Rough figures, taken from calculations and perturbed at random.

For the ZnSe–Ge heterointerface on ZnS0.625Te0.375(110) (remark: this method failed a lab check: barrier for electrons), the CBO (second layer relative to the first layer) at the approximate HSE06+SOC level of theory is about 0.18 eV.
Within approximate HSE06+SOC, the CBO (second layer relative to the first layer) for Cd0.875Mg0.125S0.625Se0.375/MgS0.5Se0.5 on InP(001) comes to 1.10 eV.
Here the CBO (second layer relative to the first layer) for the PbZrxSn1−xO3 (x = 0.75)–LaInxLu1−xO3 (x = 0.25) heterointerface on PbZr0.75Sn0.25O3(001) (remark: this method failed a lab check: barrier for electrons) is given by approximate dielectric-dependent hybrid+SOC as 2.14 eV.
Here the CBO (second layer relative to the first layer) for the InAs1−xPx (x = 0.625)–InxGa1−xAs (x = 0.625) heterointerface on InP(001) is given by approximate HSE06+SOC as about -0.2 eV.
In this work, the CBO (second layer relative to the first layer) for the InxGa1−xP (x = 0.4375)–AlAs1−xPx (x = 0.8125) heterointerface on Al0.125Ga0.875As(001) at the approximate HSE06+SOC level is about -0.62 eV.
[approximate HSE06+SOC] The CBO (second layer relative to the first layer) for the InAs–InxGa1−xSb (x = 0.1875) heterointerface on GaSb(001) is 0.67 eV.
Question: For the AlAs–Al0.3125Ga0.6875As0.5625P0.4375 heterointerface on GaAs(110), what is the CBO (second layer relative to the first layer) in approximate HSE06+SOC? Answer: 0.2 eV.
[approximate HSE06+SOC] The CBO (second layer relative to the first layer) for the AlAs1−xPx (x = 0.1875)–InxAl1−xP (x = 0.4375) heterointerface on AlAs(001) is about -0.04 eV.
The value we adopt for the approximate HSE06+SOC CBO (second layer relative to the first layer) of the HgxZn1−xSe (x = 0.25)–ZnxCd1−xS (x = 0.1875) heterointerface on InP(001) is 0.07 eV.
Note that the approximate dielectric-dependent hybrid+SOC CBO (second layer relative to the first layer) for the SrZrO3–KTaxNb1−xO3 (x = 0.5) heterointerface on KTa0.5Nb0.5O3(001) (remark: this method failed a lab check: barrier for electrons) is about -2.4 eV.
For the Si1−xGex (x = 0.375)–Si1−xGex (x = 0.90625) heterointerface on Ge(001), the CBO (second layer relative to the first layer) expected from approximate HSE06+SOC is about 0.5 eV.
For reference, the approximate HSE06+SOC CBO (second layer relative to the first layer) for the Ge–GaP1−xSbx (x = 0.4375) heterointerface on Ge(110) (remark: this method failed a lab check: barrier for electrons) is about 0.08 eV.
